Values estimated by a neural network for possibly hypothetical materials (not first-principles results):

ML-r²SCAN+U gives CaBa₁₄NiO₁₆ (P4/mmm) (300 K) a phonon frequency below which 90% of the heat is carried of 216 cm^-1. ML-DFT-r2SCAN gives MgMn2Hg3S6 (Pmn21) (at 300 K) a phonon frequency below which 90% of the heat is carried of 122 cm^-1. ML-r²SCAN+U+rVV10 predicts that In₂GaBaF₈ (P1̄) (300 K) has a phonon frequency below which 90% of the heat is carried of 218 cm^-1. ML-r²SCAN+U gives V₃Cd₄B₃O₁₆ (P1̄) (300 K) a phonon frequency below which 90% of the heat is carried of 180 cm^-1. ML-r²SCAN+U gives Na2BaCl4 (Pbam) (at 300 K) a phonon frequency below which 90% of the heat is carried of 135 cm^-1. ML-DFT-r2SCAN gives LiN3·H2O (P63/mcm) (at 300 K) a phonon frequency below which 90% of the heat is carried of 207 cm^-1. ML-r²SCAN+rVV10 predicts that Sc₂ZnSe₄ (Fd3̄m) (300 K) has a phonon frequency below which 90% of the heat is carried of 109 cm^-1. ML-DFT-r2SCAN predicts that La₂AlN₃ (C2/c) (300 K) has a phonon frequency below which 90% of the heat is carried of 280 cm^-1. ML-DFT-r2SCAN gives MgSbAsO₆ (P3̄1c) (300 K) a phonon frequency below which 90% of the heat is carried of 229 cm^-1. ML-DFT-r2SCAN gives CuMoS₄ (P1̄) (300 K) a phonon frequency below which 90% of the heat is carried of 138 cm^-1. ML-r²SCAN+rVV10 gives Ba3YInS6 (R-3c) (at 300 K) a phonon frequency below which 90% of the heat is carried of 117 cm^-1. ML-r²SCAN+U+rVV10 predicts that KVBr₃ (P6₃/mmc) (300 K) has a phonon frequency below which 90% of the heat is carried of 204 cm^-1. ML-DFT-r2SCAN gives Sr₇Be₇Zn₉S₂₂ (R3m) (300 K) a phonon frequency below which 90% of the heat is carried of 111 cm^-1. ML-r²SCAN+rVV10 predicts that ordered CdSe₀.₂S₀.₈ (I4̄m2) (300 K) has a phonon frequency below which 90% of the heat is carried of 76 cm^-1. ML-r²SCAN+rVV10 gives ordered SnSe₀.₇₅S₀.₂₅ (Pmmn) (300 K) a phonon frequency below which 90% of the heat is carried of 99 cm^-1. ML-DFT-r2SCAN gives Fe2PtGaO6 (P3m1) (at 300 K) a phonon frequency below which 90% of the heat is carried of 162 cm^-1. ML-DFT-r2SCAN gives Ca₆Al₂V₃GaO₁₈ (P1̄) (300 K) a phonon frequency below which 90% of the heat is carried of 353 cm^-1. ML-DFT-r2SCAN predicts that Cu₂CdTiS₄ (P4̄2m) (300 K) has a phonon frequency below which 90% of the heat is carried of 63.6 cm^-1. ML-DFT-r2SCAN gives Tl₃Au₅S₄ (R3̄m) (300 K) a phonon frequency below which 90% of the heat is carried of 110 cm^-1. ML-DFT-r2SCAN predicts that PrYHgBi₂O₇ (C2) (300 K) has a phonon frequency below which 90% of the heat is carried of 185 cm^-1. ML-DFT-r2SCAN gives Mg₅Cu₁₀Sn₅S₁₂O₈ (Pnma) (300 K) a phonon frequency below which 90% of the heat is carried of 119 cm^-1. ML-DFT-r2SCAN gives InGaTeO₆ (P3̄1c) (300 K) a phonon frequency below which 90% of the heat is carried of 172 cm^-1. ML-r²SCAN+rVV10 gives ordered MgSr₀.₅Ca₀.₅Te₂ (P2/m) (300 K) a phonon frequency below which 90% of the heat is carried of 100 cm^-1. ML-DFT-r2SCAN gives SrAg₂O₄ (I4₁/a) (300 K) a phonon frequency below which 90% of the heat is carried of 124 cm^-1. ML-DFT-r2SCAN predicts that Li₃GaSiO₅ (Pna2₁) (300 K) has a phonon frequency below which 90% of the heat is carried of 151 cm^-1. ML-DFT-r2SCAN predicts that Ni2GeSe4 (Pnma) (at 300 K) has a phonon frequency below which 90% of the heat is carried of 96 cm^-1. ML-r²SCAN+rVV10 predicts that Sc₂SnSe₄ (Cmcm) (300 K) has a phonon frequency below which 90% of the heat is carried of 183 cm^-1. ML-r²SCAN+U predicts that Tl₂RuF₄ (P2₁/c) (300 K) has a phonon frequency below which 90% of the heat is carried of 144 cm^-1. ML-r²SCAN+U gives KHfVFeO₆ (C2) (300 K) a phonon frequency below which 90% of the heat is carried of 218 cm^-1. ML-DFT-r2SCAN predicts that InGa₂Ag₃Se₄S₂ (Cm) (300 K) has a phonon frequency below which 90% of the heat is carried of 125 cm^-1. ML-DFT-r2SCAN gives Gd₅GaS₈ (I4̄) (300 K) a phonon frequency below which 90% of the heat is carried of 150 cm^-1. ML-DFT-r2SCAN predicts that Cd2Ge(CN)6 (P-31m) (at 300 K) has a phonon frequency below which 90% of the heat is carried of 119 cm^-1.